Predictions of a model fitted to DFT for possibly hypothetical materials

[ML-r2SCAN with HSE06 band edges] IrGa/6H-SiC(0001̄) Schottky junction (remark: this method failed a lab check): Ec − EF at the interface = 1.1 eV
[ML-r2SCAN+rVV10] Br1 Cs1 O6 Sn4 [P6/mmm]: electron effective mass m* = 0.6 m_0
[ML-r2SCAN] (1 1 6)-oriented As2 Be1 Si1 surface [I4̄2d]: surface formation energy = 1.1 J m⁻²
[ML-r2SCAN] Al5 Au2 Ca1 [Immm]: ΔEf = -0.5 eV per atom
[ML-r2SCAN+rVV10] amorphous ZrO₂/SiO₂-doped Ta₂O₅ (15.9 mol% ZrO₂ and 7.1 mol% SiO₂) (remark: a learned potential made the glass): volumetric mass density = 7.1 g/cm^3
[ML-r2SCAN+U] KAlMo2O8 [P1]: electron effective mass m* = 9 m_0
[ML-r2SCAN+rVV10] cubic RbF(100)/orthorhombic SrZnO₂(001) (remark: this method failed a lab check): separation work = 0.7 J m⁻²
[ML-r2SCAN+rVV10 with HSE06 band edges] Imma NiFe2O4(100) [spinel (110)] on I4/m CsAgO(110): VBO (NiFe₂O₄ − CsAgO) = -0.3 eV